A fitted model's guesses.

ML-r2SCAN with HSE06's shift run on amorphous (SiO2)0.506(HfO2)0.371(Li2O)0.124 (remark: a learned potential made the glass; this method failed a lab check) finished: estimated Tauc gap = 6.15 eV
ML-r2SCAN with HSE06's shift run on amorphous (SiO2)0.699(P2O5)0.133(B2O3)0.072(ZrO2)0.096 (remark: a learned potential made the glass; this method failed a lab check) finished: estimated Tauc gap = 6.25 eV
ML-r2SCAN with HSE06's shift run on amorphous (SiO2)0.651(B2O3)0.157(MgO)0.145(Al2O3)0.048 (remark: a learned potential made the glass; this method failed a lab check) finished: estimated Tauc gap = 7.15 eV
ML-r2SCAN with HSE06's shift run on amorphous Ge35Sb20Se9Te36 (remark: a learned potential made the glass; this method failed a lab check) finished: estimated Tauc gap = 0.43 eV
ML-r2SCAN with HSE06's shift run on amorphous Si65Nb25W10 oxide (remark: a learned potential made the glass; this method failed a lab check) finished: estimated Tauc gap = 4.58 eV
ML-r2SCAN with HSE06's shift run on amorphous Ag68As23Se9 (at.%) (remark: a learned potential made the glass; this method failed a lab check) finished: estimated Tauc gap = 1.22 eV
ML-r2SCAN with HSE06's shift run on amorphous (SiO2)0.883(Al2O3)0.095(B2O3)0.022 (remark: a learned potential made the glass; this method failed a lab check) finished: estimated Tauc gap = 7.17 eV
ML-r2SCAN with HSE06's shift run on amorphous La39Zr33Ca15P13 oxide (remark: a learned potential made the glass; this method failed a lab check) finished: estimated Tauc gap = 5.37 eV
ML-r2SCAN with HSE06's shift run on amorphous Si0.58Al0.33B0.09O1.659N0.087 (remark: a learned potential made the glass; this method failed a lab check) finished: estimated Tauc gap = 6.42 eV
ML-r2SCAN with HSE06's shift run on amorphous Lu50Ba42Nb8 oxide (remark: a learned potential made the glass; this method failed a lab check) finished: estimated Tauc gap = 4.42 eV
ML-r2SCAN with HSE06's shift run on amorphous B71Si20Na9 oxide (remark: a learned potential made the glass; this method failed a lab check) finished: estimated Tauc gap = 7.69 eV
ML-r2SCAN with HSE06's shift run on amorphous (TiO2)0.465(HfO2)0.372(La2O3)0.163 (remark: a learned potential made the glass; this method failed a lab check) finished: estimated Tauc gap = 4.43 eV
ML-r2SCAN with HSE06's shift run on amorphous In5Si95 (at.%) (remark: a learned potential made the glass; this method failed a lab check) finished: estimated Tauc gap = 1.28 eV
ML-r2SCAN with HSE06's shift run on amorphous Si0.8Sr0.2O0.475N0.883 (remark: a learned potential made the glass; this method failed a lab check) finished: estimated Tauc gap = 4.69 eV
ML-r2SCAN with HSE06's shift run on amorphous As17Se53S30 (at.%) (remark: a learned potential made the glass; this method failed a lab check) finished: estimated Tauc gap = 1.68 eV
ML-r2SCAN with HSE06's shift run on amorphous (SiO2)0.511(SrO)0.426(Al2O3)0.064 (remark: a learned potential made the glass; this method failed a lab check) finished: estimated Tauc gap = 6.03 eV
ML-r2SCAN with HSE06's shift run on amorphous SnO2–In2O3–Ga2O3 (85.1 mol% SnO2, 11.5 mol% In2O3, 3.4 mol% Ga2O3) (remark: a learned potential made the glass; this method failed a lab check) finished: estimated Tauc gap = 2.18 eV
ML-r2SCAN with HSE06's shift run on amorphous (TiO2)0.847(ZnO)0.133(Ta2O5)0.02 (remark: a learned potential made the glass; this method failed a lab check) finished: estimated Tauc gap = 4.03 eV
ML-r2SCAN with HSE06's shift run on amorphous Ge12Sb17Se54S17 (at.%) (remark: a learned potential made the glass; this method failed a lab check) finished: estimated Tauc gap = 1.65 eV
ML-r2SCAN with HSE06's shift run on amorphous Ni92Zr8 oxynitride with 75% N (remark: a learned potential made the glass; this method failed a lab check) finished: estimated Tauc gap = 2.67 eV
ML-r2SCAN with HSE06's shift run on amorphous Ge30Ga6Te64 (remark: a learned potential made the glass; this method failed a lab check) finished: estimated Tauc gap = 0.51 eV
ML-r2SCAN with HSE06's shift run on amorphous In4Te96 (remark: a learned potential made the glass; this method failed a lab check) finished: estimated Tauc gap = 0.49 eV
ML-r2SCAN with HSE06's shift run on amorphous Si56Hf17Cu15Fe12 oxide (remark: a learned potential made the glass; this method failed a lab check) finished: estimated Tauc gap = 4.61 eV
ML-r2SCAN with HSE06's shift run on amorphous Sb49As16Se35 (remark: a learned potential made the glass; this method failed a lab check) finished: estimated Tauc gap = 0.57 eV
ML-r2SCAN with HSE06's shift run on amorphous Al2O3–Sc2O3–La2O3 (87 mol% Al2O3, 10 mol% Sc2O3, 3 mol% La2O3) (remark: a learned potential made the glass; this method failed a lab check) finished: estimated Tauc gap = 6.13 eV
ML-r2SCAN with HSE06's shift run on amorphous Ga21Si52Sb27 (at.%) (remark: a learned potential made the glass; this method failed a lab check) finished: estimated Tauc gap = 0.82 eV
ML-r2SCAN with HSE06's shift run on amorphous Si19Te16Se65 (at.%) (remark: a learned potential made the glass; this method failed a lab check) finished: estimated Tauc gap = 1.33 eV
ML-r2SCAN with HSE06's shift run on amorphous Sn39Ga18Te43 (at.%) (remark: a learned potential made the glass; this method failed a lab check) finished: estimated Tauc gap = 0.38 eV
ML-r2SCAN with HSE06's shift run on amorphous Ge22Si16Ga62 (remark: a learned potential made the glass; this method failed a lab check) finished: estimated Tauc gap = 0.89 eV
ML-r2SCAN with HSE06's shift run on amorphous Si35P8Se50S7 (at.%) (remark: a learned potential made the glass; this method failed a lab check) finished: estimated Tauc gap = 2.36 eV
ML-r2SCAN with HSE06's shift run on amorphous (SiO2)0.7(HfO2)0.3 (remark: a learned potential made the glass; this method failed a lab check) finished: estimated Tauc gap = 6.27 eV
ML-r2SCAN with HSE06's shift run on amorphous (HfO2)0.907(Ta2O5)0.082(Al2O3)0.011 (remark: a learned potential made the glass; this method failed a lab check) finished: estimated Tauc gap = 5.05 eV